crystal, space group, functional, E_f [eV atom⁻¹]
TiCuHgGa, "F-43m, #216", ML-DFT (r2SCAN), -0.1
Fe2Pd3Zn2, "Cmmm, #65", ML-DFT (r2SCAN), -0.3
Pb7Pt8SiO32, Fmm2, ML-hybrid DFT (HSE06), -0.8
La24VAg6Rh6, Immm, ML-DFT (r2SCAN), -0.3